Machine-learning estimates (not calculations):

Crystal	Theory	Remark	ΔE<sub>form</sub> [eV atom⁻¹]
amorphous Cu60Mg40 oxide	ML-r²SCAN+rVV10	a learned potential made the glass	-1.79
amorphous As<sub>0.37</sub>Si<sub>0.33</sub>Te<sub>0.3</sub>	ML-r²SCAN+rVV10	a learned potential made the glass	0.07
amorphous B<sub>0.58</sub>Zr<sub>0.22</sub>Ni<sub>0.2</sub>	ML-DFT (r2SCAN)	a learned potential made the glass	-0.41
amorphous boron silicon zirconium oxynitride (Si/(B+Si+Zr) = 0.24, Zr/(B+Si+Zr) = 0.09, N/(N+O) = 0.46)	ML-r²SCAN+rVV10	a learned potential made the glass	-1.86